Estimates from a network trained on simulations for real and hypothetical materials (not calculations)

1. Cu1 Se2 Y1 [C2/m, no. 12], Zr substitutional on Y: ML-DFT-HSE06 (remark: further charges may be stable) charge-state transition level (0/1+) referenced to the VBM 1.28 eV